Approximate values from a learned model for real and hypothetical materials (not calculations).

Formula & Symmetry & System & Functional & Ionization potential [eV] \\
\hline
NaTa$_{13}$O$_{33}$ (001) & C2/m & from the bulk band edges & ML-r2SCAN & 7.23 \\
Ga3InP4 & I-42m & (001) surface, from the bulk band edges & ML-r2SCAN & 5.07 \\
LiAlSbO$_{4}$·H$_{2}$O (100) & Pna2$_{1}$ & from the bulk band edges & ML-r2SCAN & 6.19 \\
Tl$_{2}$PtF$_{6}$ (10-11) & R-3 & from the bulk band edges & ML-HSE06 & 7.71 \\
Sr6Se5S & C2/m & (20-1) surface, from the bulk band edges & ML-r2SCAN+rVV10 & 4.82 \\
K$_{3}$Rb$_{2}$HgF$_{7}$ (110) & Ia-3 & from the bulk band edges & ML-r2SCAN & 5.47 \\
PbMg$_{2}$O$_{4}$ (021) & Pbam & from the bulk band edges & ML-HSE06 & 7.34 \\
indium vanadate (InVO$_{4}$) & Pm & (10-1)-oriented surface, from the bulk band edges & ML-HSE06 & 8.73 \\
Ni$_{2}$Mo$_{3}$O$_{12}$ (111) & Pbcn & from the bulk band edges & ML-HSE06 & 9.04 \\
germanium diselenide (GeSe$_{2}$) & Fdd2 & (100)-oriented surface, from the bulk band edges & ML-HSE06 & 6.52 \\
YCdInTe$_{3}$ (130) & Cmcm & from the bulk band edges & ML-r2SCAN+rVV10 & 4.59 \\
Ag3NbO4 & C2/c & (010) surface, from the bulk band edges & ML-HSE06 & 6.17 \\